Values estimated by a neural network for known or invented materials (not calculations)

compound  symmetry  theory  predicted band-gap energy [eV]
V<sub>2</sub>Cr<sub>2</sub>MgSe<sub>8</sub>  Imm2, #44  ML-HSE06  0.09